Estimates for ideal, clean interfaces

film of Mo2N(101) [I41/amd] on TbTe(100) [Fm-3m]
functional: ML-predicted r²SCAN+rVV10
work of separation: 2.66 J/m²

Pm-3m BaMoO3(100) on P63/mmc Ti2InN(0001)
functional: ML-predicted r²SCAN+rVV10
work of separation: 3.77 J/m²

film of In2Ge2O7(111) [C2/m] on BaTe2(100) [I4/mcm]
functional: ML-predicted r²SCAN+rVV10
work of separation: 0.76 J/m²

film of Rb2S3(100) [Cmc21] on GaSb(110) [F-43m]
functional: ML-predicted r²SCAN+rVV10
work of separation: 0.64 J/m²

P6/mmm ScB2(11-20) on Cmcm DyCl3(010)
functional: ML-predicted r²SCAN+rVV10
remark: this method failed a lab check: work of separation
work of separation: 0.81 J/m²

film of Mo3Si(100) [Pm-3n] on V(100) [Im-3m]
functional: ML-predicted r²SCAN+rVV10
work of separation: 5.09 J/m²

film of ZrC(100) [Fm-3m] on Pt2Ge(10-10) [P-62m]
functional: ML-predicted r²SCAN+rVV10
work of separation: 2.82 J/m²

film of Ni3Sn4(001) [C2/m] on IrO2(100) [P42/mnm]
functional: ML-predicted r²SCAN+rVV10
work of separation: 2.18 J/m²

P63/mmc Ti2GaC(0001) on Pnma SnS(100)
functional: ML-predicted r²SCAN+rVV10
remark: this method failed a lab check: work of separation
work of separation: 3.3 J/m²

film of NiSb2(010) [Pnnm] on KZnF3(100) [Pm-3m]
functional: ML-predicted r²SCAN+rVV10
remark: this method failed a lab check: work of separation
work of separation: 0.43 J/m²

film of Ru7B3(11-20) [P63mc] on TmIn3(110) [Pm-3m]
functional: ML-predicted r²SCAN+rVV10
work of separation: 3.56 J/m²

film of Ag3PO4(110) [P-43n] on CuGaTe2(110) [I-42d]
functional: ML-predicted r²SCAN+rVV10
work of separation: 0.84 J/m²

film of MoP(10-11) [P-6m2] on Si(110) [Fd-3m]
functional: ML-predicted r²SCAN+rVV10
remark: this method failed a lab check: work of separation
work of separation: 2.99 J/m²

film of Th(111) [Fm-3m] on WB2(0001) [P63/mmc]
functional: ML-predicted r²SCAN+rVV10
work of separation: 3.84 J/m²

film of LaS(100) [Fm-3m] on ZrS(001) [P4/nmm]
functional: ML-predicted r²SCAN+rVV10
work of separation: 0.94 J/m²

film of Rb2Se(110) [Fm-3m] on NaInSe2(10-14) [R-3m]
functional: ML-predicted r²SCAN+rVV10
work of separation: 0.42 J/m²

Pa-3 RuSe2(100) on Fm-3m LiI(100)
functional: ML-predicted r²SCAN+rVV10
work of separation: 0.75 J/m²

film of LaRh(001) [Cmcm] on BaB2Se6(001) [Cmce]
functional: ML-predicted r²SCAN+rVV10
remark: this method failed a lab check: work of separation
work of separation: 1.88 J/m²

P21/m Pt6Si5(001) on Fd-3m LaRh2(111)
functional: ML-predicted r²SCAN+rVV10
work of separation: 3.23 J/m²

film of YBO3(100) [Cmcm] on RuSb2(110) [Pnnm]
functional: ML-predicted r²SCAN+rVV10
work of separation: 0.76 J/m²

film of Pt(110) [Fm-3m] on CrB4(001) [Pnnm]
functional: ML-predicted r²SCAN+rVV10
work of separation: 4.36 J/m²

Pm-3m ThRh3(111) on Fm-3m VN(100)
functional: ML-predicted r²SCAN+rVV10
work of separation: 2.38 J/m²

film of AlB2(10-12) [P6/mmm] on ScGe(111) [Cmcm]
functional: ML-predicted r²SCAN+rVV10
work of separation: 2.02 J/m²

film of Ru(0001) [P63/mmc] on TbMg(100) [Pm-3m]
functional: ML-predicted r²SCAN+rVV10
work of separation: 3.72 J/m²